Surrogate-model predictions

| Crystal | Space group | System | Theory | Remark | Result |
|---|---|---|---|---|---|
| α-quartz SiO2 | - | pair made of a gallium-for-oxygen substitution and a zinc-for-silicon substitution | ML-estimated hybrid DFT (HSE06) | - | E_bind (isolated defects minus complex) for (Ga_O–Zn_Si)^{-2} from Ga_O^{0} + Zn_Si^{-2} 0.89 eV |
| hexagonal GeO2 | - | pair made of a boron-for-germanium substitution and a fluorine-for-oxygen substitution | ML-estimated hybrid DFT (HSE06) | - | E_bind (isolated defects minus complex) for neutral pair from neutral constituents 5.29 eV |
| cubic diamond (C) | - | pair made of substitutional bismuth and substitutional bismuth | ML-predicted hybrid DFT (HSE06) | - | E_bind (isolated defects minus complex) for (Bi_C–Bi_C)^{-2} from Bi_C^{-1} + Bi_C^{-1} 0.19 eV |
| monoclinic HfO2 | - | pair made of a lutetium-for-hafnium substitution and a nitrogen-for-oxygen substitution | estimated hybrid DFT (HSE06) | shallow levels aren't counted | trap level Et − Ev (+3/+2) 1.52 eV |
| 4H-SiC | - | pair made of a gold-for-silicon substitution and a sulfur-for-silicon substitution | ML-predicted hybrid DFT (HSE06) | - | E_bind (isolated defects minus complex) for neutral pair from neutral constituents 3.69 eV |
| ordered Hf0.5Zr0.5O2 | #7 | pair made of a tantalum-for-hafnium substitution and copper in an interstitial position, chemically ordered alloy | estimated hybrid DFT (HSE06) | shallow levels aren't counted | trap level Et − Ev (+3/+2) 2.1 eV |
| bixbyite In2O3 | #206 | pair made of a vacancy on the indium sublattice and iron in an interstitial position | ML-estimated hybrid DFT (HSE06) | shallow levels aren't counted | trap level Et − Ev (+2/+1) 0.72 eV |
| GaN | - | pair made of fluorine in an interstitial position and lithium in an interstitial position | surrogate hybrid DFT (HSE06) | shallow levels aren't counted | trap level Et − Ev (+2/0) 0.28 eV |
| theta-Al2O3 | - | pair made of a beryllium-for-aluminum substitution and a magnesium-for-aluminum substitution | estimated hybrid DFT (HSE06) | shallow levels aren't counted | trap level Et − Ev (+1/0) 0.33 eV |
| A-La2O3 | - | pair made of a vacancy on the oxygen sublattice and cobalt in an interstitial position | ML-estimated hybrid DFT (HSE06) | - | E_bind (isolated defects minus complex) for (V_O–Co_i)^{+3} from V_O^{+2} + Co_i^{+1} 0.16 eV |
| MgO | - | pair made of a nitrogen-for-oxygen substitution and carbon in an interstitial position | ML-estimated hybrid DFT (HSE06) | - | E_bind (isolated defects minus complex) for Fermi energy at the conduction band edge -0.56 eV |
| cubic Y2O3 | - | pair made of a gallium-for-oxygen substitution and a lithium-for-yttrium substitution | ML-predicted hybrid DFT (HSE06) | - | E_bind (isolated defects minus complex) for Fermi energy at mid-gap 3.52 eV |
| zinc-blende GaAs | F-43m | Al on Ga's site next to Si on As's site | estimated hybrid DFT (HSE06) | - | E_bind (isolated defects minus complex) for Fermi energy at the valence band edge -0.09 eV |
| Ga2O3 | #12 | interstitial gold diffusion, β-phase, charge state +3 | ML-predicted DFT (r2SCAN) | - | migration barrier 1.07 eV |
| beta-Si3N4 | #176 | pair made of a lanthanum-for-silicon substitution and a lanthanum-for-silicon substitution | estimated hybrid DFT (HSE06) | - | E_bind (isolated defects minus complex) for (La_Si–La_Si)^{0} from La_Si^{0} + La_Si^{0} 0.8 eV |
| wurtzite AlN | P63mc | C on N's site next to P on N's site | estimated hybrid DFT (HSE06) | shallow levels aren't counted | trap level Et − Ev (+2/+1) 0.99 eV |
| CdTe | F-43m | W migration by the interstitial mechanism, zinc-blende, charge +4 | ML-estimated hybrid DFT (HSE06) | - | migration barrier 1.42 eV |
| Si | - | pair made of chlorine in an interstitial position and lithium in an interstitial position | surrogate hybrid DFT (HSE06) | shallow levels aren't counted | trap level Et − Ev (+1/0) 0.82 eV |
| Ge | - | pair made of a lattice vacancy and vanadium in an interstitial position | estimated hybrid DFT (HSE06) | - | E_bind (isolated defects minus complex) for neutral pair from neutral constituents 2.9 eV |
| ZnTe | - | pair made of a lithium-for-zinc substitution and a nitrogen-for-tellurium substitution | ML-estimated hybrid DFT (HSE06) | - | E_bind (isolated defects minus complex) for (Li_Zn–N_Te)^{-2} from Li_Zn^{-1} + N_Te^{-1} 0.01 eV |
| CaF2 | Fm-3m | Ge migration by the interstitial mechanism, fluorite-type, charge 0 | ML-estimated hybrid DFT (HSE06) | - | migration barrier 0.74 eV |
| zircon (ZrSiO4) | - | pair made of an arsenic-for-oxygen substitution and a carbon-for-silicon substitution | ML-predicted hybrid DFT (HSE06) | - | E_bind (isolated defects minus complex) for neutral pair from neutral constituents 1.72 eV |
| ZnO | - | pair made of a copper-for-zinc substitution and a tantalum-for-zinc substitution | ML-hybrid DFT (HSE06) | - | E_bind (isolated defects minus complex) for Fermi energy at the valence band edge -0.04 eV |
| baddeleyite (ZrO2) | - | pair made of a nickel-for-zirconium substitution and a zinc-for-zirconium substitution | estimated hybrid DFT (HSE06) | - | E_bind (isolated defects minus complex) for neutral pair from neutral constituents 0.99 eV |
| zinc-blende SiGe | F-43m | Pd on Ge's site next to interstitial Li, an ordered alloy | ML-hybrid DFT (HSE06) | - | E_bind (isolated defects minus complex) for Fermi energy at mid-gap 0.57 eV |
| ZnS | #216 | interstitial ruthenium diffusion, zinc-blende, charge state +2 | estimated hybrid DFT (HSE06) | - | migration barrier 1.28 eV |
| 2H-WS2 | P63/mmc | Re on W's site next to Y on W's site | surrogate hybrid DFT (HSE06) | - | E_bind (isolated defects minus complex) for Fermi energy at the conduction band edge 0.61 eV |
| SnO | P4/nmm | Br migration by the interstitial mechanism, tetragonal, charge -1 | ML-hybrid DFT (HSE06) | - | migration barrier 0.28 eV |
| Y3Al5O12 | Ia-3d | Hf migration by the interstitial mechanism, garnet, charge +2 | surrogate hybrid DFT (HSE06) | - | migration barrier 1.3 eV |
| ceria (CeO2) | #225 | pair made of an aluminum-for-cerium substitution and a cadmium-for-cerium substitution | estimated hybrid DFT (HSE06) | shallow levels aren't counted | trap level Et − Ev (-1/-3) 1.35 eV |
| TiC | #225 | diffusion of the I_C-V_C complex, rock-salt | ML-DFT (r2SCAN) | - | migration barrier 5.51 eV |
| Cu2O | #224 | interstitial beryllium diffusion, cuprite, charge state +2 | ML-estimated DFT (r2SCAN) | - | migration barrier 0.67 eV |